Estimated by a model fitted to DFT

1. fcc Pd (100)/tetragonal CaHI (001): ML-predicted r²SCAN+rVV10 (remark: this method failed a lab check: work of separation) work of separation 0.83 J/m²
2. fcc Au (110)/bcc Mo (110): ML-predicted r²SCAN+rVV10 work of separation 3.49 J/m²
3. TaN (10-10) (P-62m)/orthorhombic NiGe (011): ML-predicted r²SCAN+rVV10 work of separation 3.19 J/m²
4. bcc W (110)/hexagonal Hf (10-10): ML-predicted r²SCAN+rVV10 work of separation 5.04 J/m²